Pt$_6$Y$_2$Sr$_4$Ba$_3$ in Cccm by ML-r2SCAN meta-GGA => rms band velocity at the Fermi level 3.10 ×10⁵ m/s
Au$_2$IrZr in I4/mmm by ML-r2SCAN meta-GGA => rms band velocity at the Fermi level 6.68 ×10⁵ m/s
Mg$_8$Ge$_2$P in C2/m by ML-r2SCAN meta-GGA => rms band velocity at the Fermi level 6.56 ×10⁵ m/s
Sr$_{10}$ScY in Pmmm by ML-r2SCAN meta-GGA => rms band velocity at the Fermi level 2.64 ×10⁵ m/s
InZnAg in P4/nmm by ML-r2SCAN meta-GGA => rms band velocity at the Fermi level 12.5 ×10⁵ m/s
Au$_5$Zn$_2$Ca$_4$ in P2/m by ML-r2SCAN meta-GGA => rms band velocity at the Fermi level 6.81 ×10⁵ m/s
IrRe$_8$W in Amm2 by ML-r2SCAN meta-GGA => rms band velocity at the Fermi level 4.85 ×10⁵ m/s
Nb$_4$U$_8$N$_{21}$ in R-3m by ML-r2SCAN+rVV10 => rms band velocity at the Fermi level 1.15 ×10⁵ m/s
YTiP in P4/nmm by ML-r2SCAN meta-GGA => rms band velocity at the Fermi level 3.72 ×10⁵ m/s
Rh$_{12}$As$_5$ in I4/m by ML-r2SCAN meta-GGA => rms band velocity at the Fermi level 2.53 ×10⁵ m/s
Sc$_2$Ru$_2$Ti$_2$N in C2/m by ML-r2SCAN meta-GGA => rms band velocity at the Fermi level 2.83 ×10⁵ m/s
Sr$_2$ZnGe$_4$Pt$_6$ in P-6m2 by ML-r2SCAN meta-GGA => rms band velocity at the Fermi level 5.15 ×10⁵ m/s
Ir$_{12}$Sc$_{16}$Zr$_3$Hf$_3$ in C2/m by ML-r2SCAN meta-GGA => rms band velocity at the Fermi level 2.31 ×10⁵ m/s
CuTa2Ga4 in I4/mmm by ML-r2SCAN meta-GGA => rms band velocity at the Fermi level 6.30 ×10⁵ m/s
MgZn$_{24}$Ni$_3$TePt$_7$ in P4mm by ML-r2SCAN meta-GGA => rms band velocity at the Fermi level 7.11 ×10⁵ m/s
AgPt$_2$GeSi$_2$ in Cm by ML-r2SCAN meta-GGA => rms band velocity at the Fermi level 7.9 ×10⁵ m/s
BiAg$_4$Ca$_2$P$_3$ in P-4m2 by ML-r2SCAN+rVV10 => rms band velocity at the Fermi level 8.1 ×10⁵ m/s
Pt$_5$Ni$_2$B$_2$ in P-1 by ML-r2SCAN meta-GGA => rms band velocity at the Fermi level 4.09 ×10⁵ m/s
tetragonal URh₂Se₂C in I4/mmm by ML-r2SCAN meta-GGA => rms band velocity at the Fermi level 2.52 ×10⁵ m/s
GaNiCoMg in F-43m by ML-r2SCAN meta-GGA => rms band velocity at the Fermi level 5.77 ×10⁵ m/s
Ga$_4$In$_5$V in P4/mmm by ML-r2SCAN meta-GGA => rms band velocity at the Fermi level 6.93 ×10⁵ m/s
BaMo2Sn2 in I4/mmm by ML-r2SCAN meta-GGA => rms band velocity at the Fermi level 4.21 ×10⁵ m/s
La2ScNbGa3Au6 in P-3m1 by ML-r2SCAN meta-GGA => rms band velocity at the Fermi level 4.13 ×10⁵ m/s
TbRuGe in Pnma by ML-r2SCAN meta-GGA => rms band velocity at the Fermi level 2.85 ×10⁵ m/s
ZnGaTeIr in P222$_1$ by ML-r2SCAN meta-GGA => rms band velocity at the Fermi level 4.12 ×10⁵ m/s
Au$_5$PdMg$_4$ in P4/mmm by ML-r2SCAN+rVV10 => rms band velocity at the Fermi level 10.7 ×10⁵ m/s
Ho$_2$Ga$_{15}$Ge$_6$IrPt$_9$ in Amm2 by ML-r2SCAN meta-GGA => rms band velocity at the Fermi level 6.05 ×10⁵ m/s
Au$_5$Ni$_{15}$Fe$_4$Sc$_{16}$ in P31m by ML-r2SCAN meta-GGA => rms band velocity at the Fermi level 2.25 ×10⁵ m/s
Bi$_4$Sr$_8$Se$_3$S in R-3m by ML-r2SCAN meta-GGA => rms band velocity at the Fermi level 4.27 ×10⁵ m/s
Ba10Sr2Pt3Au4 in P-3m1 by ML-r2SCAN meta-GGA => rms band velocity at the Fermi level 3.18 ×10⁵ m/s
Zn$_2$Sr$_3$ in Immm by ML-r2SCAN meta-GGA => rms band velocity at the Fermi level 4.17 ×10⁵ m/s
RhNiYLa in Amm2 by ML-r2SCAN meta-GGA => rms band velocity at the Fermi level 4.72 ×10⁵ m/s